Provenance: each value below was estimated by a machine-learned model emulating the named method, and none was calculated or measured. Some random noise has been added.

For reference, the ML-r2SCAN interfacial segregation energy for an interstitial N atom where YGe (CrB type) meets Si(110) (remark: an idealized interface) is -2.83 eV.
Evaluating the best-site segregation energy (interface minus semiconductor interior) for the Zn-on-Si substitution at the CuGa2/Si(111) interface (remark: an idealized interface) with ML-r2SCAN gives about -0.9 eV.
According to ML-r2SCAN, the interfacial dopant segregation energy for a single Cl interstitial at the junction of Ti2N and SiGe(001) (remark: an idealized interface) equals -2.4 eV.
The ML-r2SCAN value of the segregation energy (energy change on moving the dopant from inside the semiconductor to its most stable interface site) for W at an interstitial site placed at the Mo2B (relaxed from COD 1511240)-on-Si(001) interface (remark: an idealized interface) is -2.8 eV.
Within the ML-r2SCAN approximation, the segregation energy (final minus initial energy as the dopant leaves the semiconductor interior for the best interface site) for the Lu/Si(111) interface with Ge at a site normally held by Si (remark: an idealized interface) takes the value -0.2 eV.
In this work, the dopant segregation energy for the C_Ge substitutional defect where Pt3Si meets Ge(111) (remark: an idealized interface) at the ML-r2SCAN level is -0.3 eV.
Modelling amorphous Hf0.5Zr0.5O1.45N0.36 on Si(001) with substitutional S at the interface (remark: an idealized interface; a learned potential made the glass) with ML-r2SCAN, one finds that the best-site segregation energy is -2.2 eV.
The short answer is that the ML-r2SCAN dopant segregation energy for Te occupying one Ge site located at the Ge(001)/Y3Si5 (AlB2 type with ordered vacancies) boundary (remark: an idealized interface) is -4.08 eV.
The value we adopt for the ML-r2SCAN interface segregation energy of Sn on the Si sublattice sitting between the alpha-FeSi2 film and the Si(001) surface (remark: an idealized interface) is -0.9 eV.
Method: ML-r2SCAN; property: dopant segregation energy (best interface site relative to the semiconductor interior, negative if the interface is preferred); structure: a single F interstitial at the plane of contact between Hf4CuSi4 and Si(001) (remark: an idealized interface); value: -1.25 eV.
Next is N substituting for Si at the interface between amorphous Ti0.8B0.2O1.63N0.18 and SiGe(001) (remark: an idealized interface; a learned potential made the glass), where ML-r2SCAN puts the bulk-to-interface segregation energy at about -2.0 eV.
In this work, the segregation energy (minimum dopant energy over interface sites minus its energy within the semiconductor) for PtZn on Si(001) with a single P atom replacing Si at the interface (remark: an idealized interface) at the ML-r2SCAN level is -0.93 eV.
We report the ML-r2SCAN best-site segregation energy (interface minus semiconductor interior) for a single N interstitial placed at the YPt3-on-Ge(111) interface (remark: an idealized interface) as -2.1 eV.
System: B on a host lattice site at the interface that Si(110) forms with Ru (remark: an idealized interface); functional: ML-r2SCAN; dopant segregation energy (positive if the dopant prefers the semiconductor interior to every interface site): about -1.2 eV.
Turning to substitutional P at the interface that Ge(001) forms with SrSi (remark: an idealized interface), the ML-r2SCAN interfacial dopant segregation energy amounts to -1.8 eV.
Here the segregation energy (negative when the best interface site is more stable than a site inside the semiconductor) for N substituting for Si at the interface of Si(111) with an overlayer of RhSn (remark: an idealized interface) is given by ML-r2SCAN as -2.3 eV.
Applied to an interface between ZrGe and Si(111) containing one Ge atom in place of a host Si atom (remark: an idealized interface), ML-r2SCAN gives the segregation energy (minimum dopant energy over interface sites minus its energy within the semiconductor) as about -0.2 eV.
